Estimated by a model fitted to DFT

a hexagonal WC(11-20)/cubic YPt3(100) stack was studied in ML-r²SCAN+rVV10, where its work of separation equals 4.47 J/m².